Properties predicted by machine learning:

amorphous Si₃₂As₄₅Te₂₃; ML-r²SCAN+rVV10 (remark: a learned potential made the glass); elastic modulus (E) 31 GPa
orthorhombic Tc-Co-Al compound Tc₂CoAl₃(012) surface (No. 47); ML-r²SCAN; WF 4.6 eV
cubic NaCl (100) covered by tetragonal NbP (001); ML-r²SCAN+rVV10 (remark: this method failed a lab check); ideal work of separation 0.6 J m⁻²
amorphous Si₈Ge₆Te₈₆; an ML model of a learned potential; mass density ρm 5.3 g/cc
TiN (001) coating on TiSi (210) (FeB structure); ML-r²SCAN+rVV10 (remark: this method failed a lab check); ideal work of separation 1.6 J m⁻²
orthorhombic sodium yttrium chromium oxide NaYCr₂O₈ (No. 18); ML-r²SCAN; K0 50 GPa
ZrVO4 (C2/m), at 300 K; ML-r²SCAN+U; κ_lat without phonon-isotope scattering 6 W/(m·K)
orthorhombic La₄LuBiV₆O₂₄ (No. 22), at 300 K; ML-r²SCAN; κ_lat without phonon-isotope scattering 1.5 W/(m·K)
P4/nmm ThOS(001) on P-3m1 ZrS2(0001); ML-r²SCAN+rVV10 (remark: this method failed a lab check); ideal work of separation 0.3 J m⁻²
Pd (110)/1L-phosphorene contact; ML-r²SCAN+rVV10; unrelaxed W_sep 3.3 J m⁻²
tetragonal Zn-In compound ZnIn(321) surface (No. 88); ML-r²SCAN; WF 4.1 eV
amorphous ZrO₀.₉₅₉N₀.₆₉₄; ML-r²SCAN with HSE06's shift (remark: a learned potential made the glass; this method failed a lab check); estimated optical band gap (Tauc) 3.1 eV
rhombohedral rubidium scandium sulfide RbScS₂ (No. 166); ML-r²SCAN+rVV10; formation enthalpy -2.0 eV atom⁻¹
trigonal Mg₂Ga₂Se₃O₂ (No. 164); ML-r²SCAN+rVV10; effective mass of electrons 0.20 m_e
tetragonal barium manganese vanadium oxide BaMn₂V₂O₈ (No. 142); ML-r²SCAN+U; hole effective mass mp* 15 m_e
orthorhombic Pt₃GeSi₂ (No. 62); ML-r²SCAN; K0 181 GPa